Calculated results with some random noise added

formula	symmetry	case	functional	remark	result
4H-SiC	-	Si_C-H_i complex	approximate HSE06	-	binding energy (positive if they attract) (Si_C(0) + H_i(-1) → Si_C–H_i(-1)) 0.52 eV
polar orthorhombic HfO2	-	interstitial H atom adjacent to a single O interstitial	approximate HSE06	-	ε(+2/+1) measured down from the conduction band edge 5.26 eV
Al2O3	-	substitutional F on the O sublattice diffusing with a O vacancy carrying total charge +1, θ-phase	approximate HSE06	At the highest saddle the closed shell isn't the lowest electronic state	migration enthalpy (along [0 1 0]) 4.01 eV
zinc-blende InP	-	vacancy on the P site beside Mg substituting for In	approximate HSE06	at or just beyond a band edge in HSE06	transition level above valence band (0/-1) 0.95 eV
C	Fd-3m	Ag migration by the interstitial mechanism, diamond-cubic, charge 0, unpaired electrons: 3	approximate r2SCAN	If the spin changes on the way, to 1 unpaired electrons, the barrier in r2SCAN could be as low as 4.51 eV; If the spin changes on the way, to 1 unpaired electrons, the barrier in HSE06 could be as low as 4.36 eV	migration barrier (in all three dimensions) 5.93 eV
monoclinic ZrO2	-	Ga on Zr's site next to Ta on Zr's site	approximate HSE06	-	binding energy in the neutral charge state 4.43 eV
silicon	-	Ga in place of one Si atom next to a Fe interstitial	approximate HSE06	-	transition level above valence band (+1/0) 0.63 eV
β-Ga2O3	-	O at an interstitial site adjacent to one O atom in an interstitial position	approximate HSE06	-	transition level above valence band (+2/0) 1.35 eV
cubic BN	-	vacancy of B next to a vacancy of N	approximate HSE06	v_N can rearrange into a lower defect	fixed-charge binding energy for v_B(-1) + v_N(+1) → v_B–v_N(0) 3.31 eV
Hf0.5Zr0.5O2 in hafnia's polar orthorhombic form, with Hf and Zr in alternate (001) planes	-	Si on Hf's site next to W on Hf's site	approximate HSE06	-	complex binding energy, Si_Hf(0) + W_Hf(+1) → Si_Hf–W_Hf(+1) 0.39 eV
TiO2	P42/mnm	Si migration by the interstitial mechanism, rutile, charge +4	approximate r2SCAN	-	activation energy for migration (along [0 0 1]) 0 eV
wurtzite AlN	-	single Ga atom replacing Al next to a single Ga atom replacing Al	approximate HSE06	-	neutral complex dissociation energy -0.29 eV
hexagonal GaN	-	N vacancy beside S at a N site	approximate HSE06	-	transition level below conduction band (+2/+1) 0.7 eV